* LuSc3GaCu2O10 (P21/c): ML-r2SCAN electronic permittivity by r2SCAN 7.49